Neural-network predictions for materials that may not exist (not first-principles results).

crystal; space group; method; predicted E_gap [eV]
Cs2AgAs; Cmcm, no. 63; ML-HSE; 1.7
TiV2O6; Pmn21, no. 31; ML-HSE; 2.1
ordered Sc0.125In0.875N; P3m1, no. 156; ML-DD-RSH-CAM with spin-orbit coupling; 1.3
ScNbO3; Pnma, no. 62; ML-HSE06+D3; 1.7
BaGe4Se5; I4, no. 79; ML-HSE; 1.5
BeIn2SiS6; Cmc21; ML-HSE06+D3; 2.7
CuCoP2O7; P-1; ML-HSE; 3.3
BaCu2NbSe3S; P1; ML-HSE; 0.8
Cu2RuO3; P21/m, no. 11; ML-HSE; 1.1
ordered SrSe0.8S0.2; C2/m, no. 12; ML-HSE; 3.1
Rb4Ca8FeTiTa10O39; P1, no. 1; ML-HSE; 2.2
ordered MgSnSb0.5P1.5; C2, no. 5; an ML model of an optimally tuned hybrid with spin-orbit coupling; 1.6